Calculated results with some random noise added

When Y on Hf's site next to interstitial F in monoclinic HfO2 (P21/c) is calculated with approximate HSE06 hybrid DFT (remark: Y_Hf–F_i(0) can rearrange into a lower defect; the host may rearrange around Y_Hf–F_i(0); Y_Hf–F_i can rearrange into a lower defect; F_i(+1) can rearrange into a lower defect; F_i can rearrange into a lower defect), the binding energy E_b (energy cost of separating the pair) for Y_Hf⁻ + Fᵢ⁺ ⇌ (Y_Hf-Fᵢ)⁰ is 0.56 eV.

We ran approximate HSE06 hybrid DFT on the C_Al-Zn_Al associate in sapphire (Al₂O₃) and found that its binding energy E_b (energy cost of separating the pair) for neutral defects is 4.33 eV.